Machine-learning estimates, not calculations

formula; symmetry; system; method; pairing energy for C_{i}^{-2} + H_{i}^{-1} -> (C_{i}-H_{i})^{-3} (energy released on pairing) [eV]
monoclinic hafnium oxide; P21/c; complex of C in an interstitial position and H in an interstitial position; estimated HSE06 hybrid DFT; 0.38